Estimates for ideal, clean interfaces

ML-predicted r²SCAN+rVV10 predicts that rhombohedral KDyS$_{2}$ (0001) with a tetragonal Ti$_{5}$Si$_{4}$ (100) overlayer (remark: this method failed a lab check: work of separation) has a work of separation of 0.53 J/m².
ML-predicted r²SCAN+rVV10 gives Cd(0001) on BeO(10−10) (wurtzite structure) (remark: this method failed a lab check: a work of adhesion's change between two substrates) a work of separation of 0.39 J/m².
ML-predicted r²SCAN+rVV10 predicts that orthorhombic BaPd (010) with an orthorhombic PdGe (101) overlayer has a work of separation of 1.83 J/m².
ML-predicted r²SCAN+rVV10 gives tetragonal Cr$_{5}$B$_{3}$ (101) with a tetragonal Sn (110) overlayer a work of separation of 2.91 J/m².
ML-predicted r²SCAN+rVV10 gives cubic HoHg (100) with a hexagonal Ta$_{5}$N$_{6}$ (10$\bar{1}$0) overlayer a work of separation of 4.4 J/m².
ML-predicted r²SCAN+rVV10 predicts that tetragonal Sr$_{4}$As$_{2}$O (101) with a trigonal TiTe$_{2}$ (0001) overlayer (remark: this method failed a lab check: work of separation) has a work of separation of 0.63 J/m².
ML-predicted r²SCAN+rVV10 predicts that Pnma Cd2GeAs4(001) on Fm-3m SrO(100) has a work of separation of 0.4 J/m².
ML-predicted r²SCAN+rVV10 predicts that tetragonal ZrO$_{2}$ (100) with a tetragonal NbGa$_{3}$ (112) overlayer (remark: this method failed a lab check: work of separation) has a work of separation of 1.27 J/m².
ML-predicted r²SCAN+rVV10 predicts that trigonal Ba$_{3}$MgNb$_{2}$O$_{9}$ (10$\bar{1}$2) with a hexagonal MoSe$_{2}$ (0001) overlayer has a work of separation of 0.39 J/m².
ML-predicted r²SCAN+rVV10 gives cubic AlAs (110) with an orthorhombic SiSe$_{2}$ (010) overlayer a work of separation of 0.19 J/m².
ML-predicted r²SCAN+rVV10 predicts that Hf-terminated SrHfO$_{3}$ (010) (orthorhombic perovskite structure) covered by Zn (0001) (remark: this method failed a lab check: a work of adhesion's change between two substrates) has a work of separation of 0.77 J/m².
ML-predicted r²SCAN+rVV10 gives tetragonal BaS$_{3}$ (101) with a hexagonal Zn (0001) overlayer (remark: this method failed a lab check: work of separation) a work of separation of 0.59 J/m².
ML-predicted r²SCAN+rVV10 gives cubic RbMnF$_{3}$ (100) with a cubic CaSe (100) overlayer a work of separation of 1.16 J/m².
ML-predicted r²SCAN+rVV10 gives rhombohedral MnTiO$_{3}$ (0001) with a TaN (10$\bar{1}$0) [P$\bar{6}$2m] overlayer (remark: this method failed a lab check: work of separation) a work of separation of 2.68 J/m².
ML-predicted r²SCAN+rVV10 predicts that rhombohedral KPrS$_{2}$ (10$\bar{1}$4) with a monoclinic Ni$_{3}$Sn$_{4}$ (001) overlayer (remark: this method failed a lab check: work of separation) has a work of separation of 0.72 J/m².
ML-predicted r²SCAN+rVV10 predicts that MoC (10$\bar{1}$1) (tungsten carbide structure) covered by TiAl (101) (remark: this method has passed no lab check, and failed one on pairs that react) has a work of separation of 3.77 J/m².
ML-predicted r²SCAN+rVV10 gives R-3m MoB2(10-14) on P63/mmc AuSn(0001) a work of separation of 2.21 J/m².
ML-predicted r²SCAN+rVV10 gives Tl(0001) on Ta-ended TaB2(0001) (aluminium diboride structure) (remark: this method has passed no lab check, and failed one on pairs that react) a work of separation of 2.25 J/m².
ML-predicted r²SCAN+rVV10 gives Fm-3m TiC(100) on I4/mcm V5Si3(110) a work of separation of 3.51 J/m².
ML-predicted r²SCAN+rVV10 gives Rh(111) on TaC(110) (rock salt structure) (remark: this method has passed no lab check, and failed one on pairs that react) a work of separation of 5.27 J/m².
ML-predicted r²SCAN+rVV10 gives rhombohedral B$_{6}$O (0001) with a cubic NdCd (110) overlayer (remark: this method failed a lab check: work of separation) a work of separation of 2.86 J/m².
ML-predicted r²SCAN+rVV10 predicts that cubic KMgF$_{3}$ (100) with a cubic NiAl (110) overlayer (remark: this method failed a lab check: work of separation) has a work of separation of 0.56 J/m².
ML-predicted r²SCAN+rVV10 predicts that Fm-3m PaN(111) on P63/mmc Re(0001) has a work of separation of 4.81 J/m².
ML-predicted r²SCAN+rVV10 predicts that Fm-3m ThP(100) on P63/mmc MnBi(10-10) has a work of separation of 0.98 J/m².
ML-predicted r²SCAN+rVV10 gives hexagonal TaSi$_{2}$ (0001) with a cubic FeNi$_{3}$ (100) overlayer a work of separation of 5.38 J/m².
ML-predicted r²SCAN+rVV10 predicts that Pm-3m YPt3(100) on P213 ZrOS(100) (remark: this method failed a lab check: work of separation) has a work of separation of 2.54 J/m².
ML-predicted r²SCAN+rVV10 gives VN (110) (rock salt structure) covered by Nb (110) (remark: this method has passed no lab check, and failed one on pairs that react) a work of separation of 4.3 J/m².
ML-predicted r²SCAN+rVV10 gives rhombohedral Fe$_{2}$O$_{3}$ (01$\bar{1}$2) with a cubic Cu$_{3}$TaS$_{4}$ (110) overlayer a work of separation of 0.7 J/m².
ML-predicted r²SCAN+rVV10 gives orthorhombic ZnO$_{2}$H$_{2}$ (001) with an orthorhombic CaTi$_{2}$O$_{4}$ (001) overlayer (remark: this method failed a lab check: work of separation) a work of separation of 1.7 J/m².
ML-predicted r²SCAN+rVV10 predicts that orthorhombic BaCu$_{2}$S$_{2}$ (101) with a rhombohedral InSe (0001) overlayer has a work of separation of 0.27 J/m².
ML-predicted r²SCAN+rVV10 predicts that cubic YP (100) with an orthorhombic BaPd (010) overlayer has a work of separation of 0.75 J/m².
ML-predicted r²SCAN+rVV10 gives cubic CoAl (110) with a tetragonal Ba$_{2}$Nb$_{5}$O$_{9}$ (001) overlayer a work of separation of 2 J/m².